Machine-learning estimates, not calculations

Within ML-r2SCAN+rVV10, Fm-3m ScB12(100) on I4/mmm TaNi2(110) is found to have a W$_{sep}$ of 4.41 J m⁻². MgAu(110) [Pm-3m] on RuAl(111) [Pm-3m] was studied in ML-r2SCAN+rVV10, where its W$_{sep}$ equals 2.97 J m⁻².